Source of all values: a machine-learned model estimating the named method's output, not calculations or measurements. Some random noise has been added.

The value we adopt for the estimated DFT (r2SCAN) segregation energy per atom (most stable interface position minus a position inside the semiconductor) of substitutional B on the Si site at the Si(110) face beneath a layer of Ti (hcp) (remark: an idealized interface) is -0.7 eV.
Estimated DFT (r2SCAN) puts the dopant segregation energy (best interface site relative to the semiconductor interior, negative if the interface is preferred) for Be occupying one Si site at the plane of contact between CuS2 (relaxed from COD 9000742) and Si(110) (remark: an idealized interface) at -1.0 eV.
In estimated DFT (r2SCAN), the segregation energy (minimum dopant energy over interface sites minus its energy within the semiconductor) associated with the S_Si substitutional defect at an interface site in the a-Ca0.8Ge0.2O1.2/SiGe(001) stack (remark: an idealized interface; a learned potential made the glass) is -1.61 eV.
The estimated DFT (r2SCAN) value of the dopant segregation energy (best interface site relative to the semiconductor interior, negative if the interface is preferred) for the S_Si substitutional defect at the junction of YSi and SiGe(110) (remark: an idealized interface) is -2.2 eV.
The estimated DFT (r2SCAN) number for the dopant segregation energy of the Ta_i defect located at the Ge(001)/ZrNi3 boundary (remark: an idealized interface) is -2.62 eV.
The short answer is that the estimated DFT (r2SCAN) best-site segregation energy (interface minus semiconductor interior) for substitutional Al where Rh2Si meets Si(110) (remark: an idealized interface) is -2.0 eV.
Evaluating the dopant segregation energy (best interface site relative to the semiconductor interior, negative if the interface is preferred) for interstitial C in the interfacial region of HfGa3/Si(110) (remark: an idealized interface) with estimated DFT (r2SCAN) gives about -2.6 eV.
For interstitial Au at the plane of contact between a-HfTiO4 and Si(001) (remark: an idealized interface; a learned potential made the glass), the estimated DFT (r2SCAN) segregation energy (final minus initial energy as the dopant leaves the semiconductor interior for the best interface site) is -1.15 eV.
The estimated DFT (r2SCAN) functional places the dopant segregation energy (positive if the dopant prefers the semiconductor interior to every interface site) for Hf at an interstitial site where V3Pt meets Si(111) (remark: an idealized interface) at -2.5 eV.
The estimated DFT (r2SCAN) data give the segregation energy (best interface site versus semiconductor bulk, negative values favour pile-up) for the GdSi/SiGe(001) heterointerface hosting interstitial W (remark: an idealized interface) as -3.93 eV.
Within estimated DFT (r2SCAN), the bulk-to-interface transfer energy (dopant energy at the best interface site minus that in the semiconductor) for a single N interstitial located at the Si3Ge(001)/a-Y2Zr2O7 boundary (remark: an idealized interface; a learned potential made the glass) comes to about -1.44 eV.
The estimated DFT (r2SCAN) data give the best-site segregation energy for the S_i defect at the interface between YIn3 (relaxed from COD 1539399) and Si(110) (remark: an idealized interface) as -3.45 eV.
The predicted energy of segregation (dopant at the optimal interface site minus dopant in the semiconductor) for the Mg-on-Si substitution at the interface between Ir (fcc) and SiGe(110) (remark: an idealized interface), using estimated DFT (r2SCAN), is about -2.1 eV.
According to estimated DFT (r2SCAN), the segregation energy (final minus initial energy as the dopant leaves the semiconductor interior for the best interface site) for the Sb_Ge substitutional defect at the interface that Ge(110) forms with Na (bcc) (remark: an idealized interface) equals -1.70 eV.
